Surrogate-model predictions for real and hypothetical materials (not simulated directly):

ML-r²SCAN predicts that hexagonal Sr3RhCu2In3 (P-62m) has a √⟨v_F²⟩ of 4.61 ×10⁵ m/s.
ML-r²SCAN gives orthorhombic Ag3Cr2O8 (Cmce) a √⟨v_F²⟩ of 1.19 ×10⁵ m/s.
ML-r²SCAN predicts that Mg3AuIn (C2/m) has a √⟨v_F²⟩ of 9.6 ×10⁵ m/s.
ML-r²SCAN predicts that tetragonal Cu2NiSi (P4/nmm) has a √⟨v_F²⟩ of 6.98 ×10⁵ m/s.
ML-r²SCAN gives rhombohedral RhTi3Te6 (R-3) a √⟨v_F²⟩ of 2.67 ×10⁵ m/s.
ML-r²SCAN predicts that orthorhombic ZrNbGaSi (Amm2) has a √⟨v_F²⟩ of 4.46 ×10⁵ m/s.
ML-r²SCAN gives orthorhombic BaY2Ru (Pmmn) a √⟨v_F²⟩ of 2.89 ×10⁵ m/s.
ML-r²SCAN predicts that tetragonal LaZr2Pt9 (P4/mmm) has a √⟨v_F²⟩ of 5.27 ×10⁵ m/s.
ML-r²SCAN gives triclinic Sr2Al4Pd3Rh3 (P1) a √⟨v_F²⟩ of 4.84 ×10⁵ m/s.
ML-r²SCAN predicts that tetragonal Sr24Sc4Al5Sn6B12 (P4/nmm) has a √⟨v_F²⟩ of 2.26 ×10⁵ m/s.
ML-r²SCAN predicts that Mn7Al6P3Pd3 (C2) has a √⟨v_F²⟩ of 1.99 ×10⁵ m/s.
ML-r²SCAN predicts that La2ScNi2 (Pmc21) has a √⟨v_F²⟩ of 2.34 ×10⁵ m/s.
ML-r²SCAN gives orthorhombic ZrTa2Ge6Pd3Au3 (Pmmm) a √⟨v_F²⟩ of 4.18 ×10⁵ m/s.
ML-r²SCAN predicts that AuMn2 (I4/mmm) has a √⟨v_F²⟩ of 7.09 ×10⁵ m/s.
ML-r²SCAN gives monoclinic Ca3Mg7Si4 (C2/m) a √⟨v_F²⟩ of 3.98 ×10⁵ m/s.
ML-r²SCAN predicts that monoclinic Cu11Ga9 (P2/m) has a √⟨v_F²⟩ of 8.9 ×10⁵ m/s.
ML-r²SCAN gives orthorhombic Ta6YIr (Cmmm) a √⟨v_F²⟩ of 3.99 ×10⁵ m/s.
ML-r²SCAN gives hexagonal CaMg2Pt3 (P6_3/mmc) a √⟨v_F²⟩ of 6.55 ×10⁵ m/s.
ML-r²SCAN predicts that orthorhombic Lu3Cu3Ga8 (Immm) has a √⟨v_F²⟩ of 5.54 ×10⁵ m/s.
ML-r²SCAN gives tetragonal YNiAuSi2 (I-4m2) a √⟨v_F²⟩ of 6.75 ×10⁵ m/s.
ML-r²SCAN predicts that monoclinic Mg4ZnCr2Ir (P2_1/m) has a √⟨v_F²⟩ of 4.41 ×10⁵ m/s.
ML-r²SCAN predicts that monoclinic RuRh5C4 (C2/m) has a √⟨v_F²⟩ of 4.04 ×10⁵ m/s.
ML-r²SCAN predicts that trigonal Y2ZrGa3Fe2 (P3) has a √⟨v_F²⟩ of 2.54 ×10⁵ m/s.
ML-r²SCAN gives monoclinic VPd6Pt2 (Cm) a √⟨v_F²⟩ of 2.67 ×10⁵ m/s.
ML-r2SCAN+rVV10 gives trigonal HfTi4In3Se3S10 (P-3m1) a √⟨v_F²⟩ of 2.13 ×10⁵ m/s.
ML-r²SCAN gives trigonal Ni2Ga2Si (P-3m1) a √⟨v_F²⟩ of 8.0 ×10⁵ m/s.
ML-r²SCAN gives LaCuIn (Cmcm) a √⟨v_F²⟩ of 4.06 ×10⁵ m/s.
ML-r²SCAN gives monoclinic metallic uranium (P2_1/m) a √⟨v_F²⟩ of 3.05 ×10⁵ m/s.
ML-r²SCAN predicts that tetragonal RuPd2Al3 (P4/mmm) has a √⟨v_F²⟩ of 8.1 ×10⁵ m/s.
ML-r²SCAN gives orthorhombic Sr2Co2Ge (Fdd2) a √⟨v_F²⟩ of 2.13 ×10⁵ m/s.
ML-r²SCAN gives monoclinic Y3Rh7Al4 (C2/m) a √⟨v_F²⟩ of 3.72 ×10⁵ m/s.
ML-r²SCAN predicts that monoclinic LaFe3Co (P2_1/m) has a √⟨v_F²⟩ of 2.72 ×10⁵ m/s.